Estimated by a model fitted to DFT

crystal & symmetry & case & theory & result \\
\hline
α-quartz silica & - & defect pair of a Be atom occupying a Si lattice site and a S atom occupying an O lattice site (BeSi–SO) & surrogate HSE06 & binding energy (positive if they attract) (Be_Si(+1) + S_O(+2) → Be_Si–S_O(+3)) 6.73 eV \\
4H-SiC & P63mc & Sc on C's site next to interstitial Ni & ML-HSE06 & binding energy (positive if they attract) (Sc_C(-1) + Ni_i(0) → Sc_C–Ni_i(-1)) 0.71 eV \\
AlN (aluminum nitride) & - & defect pair of a Zr atom occupying an Al lattice site and an Al self-interstitial (Zr_{Al}–Al_{i}) & ML-predicted HSE06 & binding energy (positive if they attract) (Zr_Al(0) + Al_i(+1) → Zr_Al–Al_i(+1)) 1.47 eV \\
bixbyite In2O3 & Ia-3 & Al on In's site next to As on In's site & ML-estimated HSE06 & binding energy (positive if they attract) (Al_In(0) + As_In(+2) → Al_In–As_In(+2)) 0.2 eV \\
rutile SnO2 & P42/mnm & Ca on Sn's site next to interstitial vanadium (V, which isn't a vacancy) & ML-estimated HSE06 & binding energy (positive if they attract) (between neutral defects) 5.67 eV \\
MgO & Fm-3m & Re on Mg's site next to interstitial Cu & estimated HSE06 & binding energy (positive if they attract) (Fermi level at the conduction band's bottom) 0.97 eV \\
ferroelectric orthorhombic hafnium oxide & - & defect pair of a Ba atom occupying a Hf lattice site and Cu at an interstitial site (Ba_{Hf}–Cu_{i}) & ML-HSE06 & binding energy (positive if they attract) (Ba_Hf(0) + Cu_i(+2) → Ba_Hf–Cu_i(+2)) 0.21 eV \\
zinc-blende InP & F-43m & Ba on In's site next to Si on In's site & ML-HSE06 & binding energy (positive if they attract) (Ba_In(0) + Si_In(+1) → Ba_In–Si_In(+1)) 0.51 eV \\
tetragonal strontium titanate & - & defect pair of a Fe atom occupying a Sr lattice site and a W atom occupying a Sr lattice site (FeSr–WSr) & ML-HSE06 & binding energy (positive if they attract) (Fermi level at mid-gap) 0.37 eV \\
CuAu-I ordered InGaAs2 & - & Br on As's site next to P on In's site, an ordered alloy & ML-HSE06 & binding energy (positive if they attract) (Br_As(+2) + P_In(0) → Br_As–P_In(+2)) 0.86 eV \\
HfZrO4 & Pc & Fe on Hf's site next to Lu on Zr's site, an ordered alloy & ML-estimated HSE06 & binding energy (positive if they attract) (Fe_Hf(0) + Lu_Zr(-1) → Fe_Hf–Lu_Zr(-1)) 0.18 eV \\
beta-silicon nitride & P63/m, hexagonal & defect pair of a Br atom occupying a N lattice site and a P atom occupying a Si lattice site (BrN–PSi) & ML-estimated HSE06 & binding energy (positive if they attract) (between neutral defects) 2.81 eV \\
A-lanthanum oxide & - & defect pair of a Te atom occupying an O lattice site and a Zn atom occupying a La lattice site (TeO–ZnLa) & ML-predicted HSE06 & binding energy (positive if they attract) (Te_O(+6) + Zn_La(-1) → Te_O–Zn_La(+5)) 3.11 eV \\
hafnon (hafnium silicate) & - & defect pair of a Zr atom occupying a Si lattice site and an O vacancy (ZrSi–VO) & ML-HSE06 & binding energy (positive if they attract) (Zr_Si(0) + v_O(0) → Zr_Si–v_O(0)) 0.51 eV \\
GaSb (gallium antimonide) & - & defect pair of a Cu atom occupying a Ga lattice site and F at an interstitial site (Cu_{Ga}–F_{i}) & ML-predicted HSE06 & binding energy (positive if they attract) (Cu_Ga(-1) + F_i(-1) → Cu_Ga–F_i(-2)) -0.07 eV \\
tetragonal tin monoxide & - & defect pair of an Al atom occupying a Sn lattice site and a C atom occupying an O lattice site (AlSn–CO) & ML-predicted HSE06 & binding energy (positive if they attract) (between neutral defects) 0.55 eV \\
zincblende Si0.5Ge0.5 & F-43m, cubic & defect pair of a Li atom occupying a Si lattice site and O at an interstitial site (Li_{Si}–O_{i}), an ordered alloy & ML-estimated HSE06 & binding energy (positive if they attract) (Li_Si(-3) + O_i(0) → Li_Si–O_i(-3)) 0.31 eV \\
InGaZnO4 (IGZO) & P2/m, monoclinic & defect pair of a Mg atom occupying a Zn lattice site and an Y atom occupying a Ga lattice site (MgZn–YGa), an ordered alloy & ML-HSE06 & binding energy (positive if they attract) (between neutral defects) 0.01 eV \\
rutile GeO2 & P42/mnm & In on Ge's site next to interstitial Na & ML-predicted HSE06 & binding energy (positive if they attract) (between neutral defects) 3.92 eV \\
GaN (gallium nitride) & - & defect pair of a Zn atom occupying a Ga lattice site and O at an interstitial site (Zn_{Ga}–O_{i}) & ML-predicted HSE06 & binding energy (positive if they attract) (Zn_Ga(-1) + O_i(0) → Zn_Ga–O_i(-1)) 0.16 eV \\
Ge (germanium) & - & defect pair of substitutional O and O at an interstitial site (O_{Ge}–O_{i}) & ML-predicted HSE06 & binding energy (positive if they attract) (O_Ge(+2) + O_i(0) → O_Ge–O_i(+2)) 0.95 eV \\
cubic boron arsenide & - & defect pair of a C atom occupying an As lattice site and a Sc atom occupying a B lattice site (CAs–ScB) & ML-HSE06 & binding energy (positive if they attract) (C_As(-1) + Sc_B(0) + h⁺ → C_As–Sc_B(0)) 0.93 eV \\
theta-Al2O3 & C2/m & B on Al's site next to Be on Al's site & ML-predicted HSE06 & binding energy (positive if they attract) (B_Al(+1) + Be_Al(+1) → B_Al–Be_Al(+2)) -0.04 eV \\
Si (silicon) & - & defect pair of substitutional Ag and O at an interstitial site (Ag_{Si}–O_{i}) & ML-HSE06 & binding energy (positive if they attract) (Ag_Si(+1) + O_i(0) → Ag_Si–O_i(+1)) 0.64 eV \\
beta-gallium oxide & C2/m, monoclinic & defect pair of a Br atom occupying an O lattice site and Be at an interstitial site (Br_{O}–Be_{i}) & ML-predicted HSE06 & binding energy (positive if they attract) (between neutral defects) 0.14 eV \\
ZnO (zinc oxide) & - & defect pair of a Na atom occupying a Zn lattice site and Cr at an interstitial site (Na_{Zn}–Cr_{i}) & surrogate HSE06 & binding energy (positive if they attract) (Fermi level at mid-gap) 1.46 eV \\
zircon (ZrSiO4) & - & defect pair of a Mg atom occupying a Si lattice site and a Nb atom occupying a Si lattice site (MgSi–NbSi) & ML-estimated HSE06 & binding energy (positive if they attract) (Mg_Si(-2) + Nb_Si(-1) → Mg_Si–Nb_Si(-3)) -0.41 eV \\
h-boron nitride & - & defect pair of a Ba atom occupying a B lattice site and a Ga atom occupying a N lattice site (BaB–GaN) & surrogate HSE06 & binding energy (positive if they attract) (Fermi level at the conduction band's bottom) -0.11 eV \\
molybdenite (molybdenum disulfide) & P63/mmc, hexagonal & defect pair of a Ta atom occupying a Mo lattice site and a Ti atom occupying a Mo lattice site (TaMo–TiMo) & ML-HSE06 & binding energy (positive if they attract) (Ta_Mo(-1) + Ti_Mo(-1) → Ta_Mo–Ti_Mo(-2)) -0.48 eV \\
rhombohedral LaAlO3 & R-3c & Be on Al's site next to a vacancy of Al & estimated HSE06 & binding energy (positive if they attract) (Be_Al(-1) + v_Al(-2) → Be_Al–v_Al(-3)) 0.19 eV \\
ZnSe (zinc selenide) & - & defect pair of a F atom occupying a Se lattice site and a P atom occupying a Zn lattice site (FSe–PZn) & ML-HSE06 & binding energy (positive if they attract) (between neutral defects) 2.16 eV \\